Rough figures, taken from calculations and perturbed at random

According to approximate HSE06, N at an O site paired with a V_Zn vacancy in crystalline InGaZnO4, with Ga and Zn ordered in rows (remark: the host may rearrange around N_O–v_Zn(+1); N_O–v_Zn can rearrange into a lower defect) has an energy of the +1/-2 transition above the valence band top of 1.74 eV. According to approximate HSE06, the Mg_B-Mg_B complex in h-BN (P63/mmc) (remark: Mg_B–Mg_B(+2) can rearrange into a lower defect; the host may rearrange around Mg_B–Mg_B(+2); the host may rearrange around Mg_B–Mg_B(+1); Mg_B–Mg_B can rearrange into a lower defect) has an energy of the +2/+1 transition above the valence band top of 0.47 eV. At the approximate HSE06 level, a complex of a Ga atom occupying a Zr site and substitutional Hf on the Zr sublattice in monoclinic ZrO2 (P21/c) (remark: the host may rearrange around Ga_Zr–Hf_Zr(+1); the host may rearrange around Ga_Zr–Hf_Zr(+2)) shows a location of ε(+2/+1) above the valence band edge of 0.31 eV. At the approximate HSE06 level, the nearest-neighbour pair of a vacancy on the Be sublattice and Li at a site normally held by Be in wurtzite BeO (P63mc) (remark: Li_Be–v_Be(+1) can rearrange into a lower defect; Li_Be–v_Be can rearrange into a lower defect) shows a +1/0 level, VBM-referenced of 0.6 eV. According to approximate HSE06, the nearest-neighbour pair of N occupying one S site and an empty S lattice site in 2H-WS2 (P63/mmc) has a transition level above valence band (0/-1) of 0.21 eV. According to approximate HSE06, substitutional Li on the Ga site in the first coordination shell of S at a site normally held by O in beta-Ga2O3 (C2/m) (remark: Li_Ga–S_O(+4) has rearranged away from the named sites) has a ε(+4/+2) − E_V of 2.63 eV. According to approximate HSE06, the Mg_Ga-V_Ga complex in wurtzite GaN (remark: Mg_Ga–v_Ga(-4) may not be converged; Mg_Ga–v_Ga can rearrange into a lower defect) has a thermodynamic -3/-4 level above the valence band of 3.26 eV. At the approximate HSE06 hybrid DFT level, F on C's site next to vanadium (V, which isn't a vacancy) on Si's site in 4H-SiC (P63mc) (remark: at or just beyond a band edge in HSE06) shows a (−1/−2) level relative to the valence band maximum of 3.45 eV. At the approximate HSE06 level, the 1NN complex of one N atom in place of a host O atom with substitutional W on the Hf site in Hf0.5Zr0.5O2 in hafnia's polar orthorhombic form, with Hf and Zr in alternate (001) planes (remark: a level of N_O–W_Hf may be missing) shows a position of the +1/0 level above the VBM of 3.62 eV. At the approximate HSE06 level, N on O's site next to N on O's site in cuprite Cu2O shows a transition level for -1/-2 relative to the VBM of 1.34 eV. According to approximate HSE06, a nearest-neighbor pair of a Hf vacancy and Ti in place of one Hf atom in HfO2 (Pca21) (remark: Ti_Hf–v_Hf(-5) may not be converged; Ti_Hf–v_Hf(-6) may not be converged; Ti_Hf–v_Hf can rearrange into a lower defect) has a ε(-5/-6) referenced to the valence band edge of 5.92 eV. According to approximate HSE06, Ca substituting for Y beside Al in place of one Y atom in cubic Y2O3 (Ia-3) (remark: the host may rearrange around Al_Y–Ca_Y(+1)) has a (+1/0) level measured from the valence band maximum of 1.21 eV. According to approximate HSE06, Ca substituting for In in bixbyite In2O3 (Ia-3) has a thermodynamic charge transition level (0/-1) from the valence band of 1.19 eV. At the approximate HSE06 level, Hf on Si's site next to P on Si's site in α-quartz SiO2 (remark: Hf_Si–P_Si(-1) has rearranged away from the named sites; the host may rearrange around Hf_Si–P_Si(-1)) shows a +1/-1 charge-state transition energy above the VBM of 5.28 eV. According to approximate HSE06, one H atom in an interstitial position and the Zn_Ga substitutional defect side by side in zinc-blende GaP (F-43m) has a transition level above valence band (0/-2) of 1.94 eV. At the approximate HSE06 level, a Bi_Si substitution next to a Si vacancy in silicon (remark: at or just beyond a band edge in HSE06) shows a thermodynamic charge transition level (+2/+1) from the valence band of 0.07 eV. According to approximate HSE06, the first-neighbour pair formed by the P-on-Ge substitution and As occupying one Si site in SiGe, ordered as zinc blende (the real alloy is random) (remark: As_Si–P_Ge can rearrange into a lower defect) has a transition level above valence band (+1/0) of 0.35 eV. According to approximate HSE06, Na occupying one Ca site and substitutional Na on the Ca site on neighbouring sites in CaF2 (Fm-3m) has a (0/-1) level measured from the valence band maximum of 1.14 eV. At the approximate HSE06 level, Sc on Al's site next to a vacancy of N in wurtzite AlN shows a 0/-1 level relative to the VBM of 4.22 eV. According to approximate HSE06, one Al atom in place of a host Ti atom next to the V_O defect in anatase TiO2 (I41/amd) has a ε(+2/+1) above the valence band maximum of 0.35 eV. At the approximate HSE06 level, the P-on-S substitution next to Cl substituting for S in bulk 2H-MoS2 shows a thermodynamic 0/-1 level above the valence band of 1.23 eV. According to approximate HSE06, Zr substituting for Al immediately neighbouring Zr occupying one Al site in α-Al2O3 (R-3c) has a -1/-2 ionization level above the VBM of 7.67 eV. According to approximate HSE06, the Cl_Se-H_i pair in zinc-blende ZnSe (F-43m) (remark: Cl_Se–H_i(+2) is lower with its parts further apart) has a +2/0 thermodynamic level (from VBM) of 1.11 eV. According to approximate HSE06, the 1NN complex of Al occupying one Sn site with F substituting for O in rutile SnO2 has a +1/0 thermodynamic level (from VBM) of 0.67 eV.